Surrogate-model predictions

| formula | theory | work of interfacial separation [J m-2] |
|---|---|---|
| Ti5Si3(0001) on top of PdCoO2(01-15) | ML-predicted r2SCAN+rVV10 | 4.74 |